ML estimates for known or invented materials.

| Formula | Symmetry | Functional | Estimated bandgap [eV] |
|---|---|---|---|
| Ag2PuF6 | Immm, No. 71 | ML-DFT-HSE06 | 2.59 |
| KPF6 | R-3, No. 148 | ML-DFT-HSE06 | 10.02 |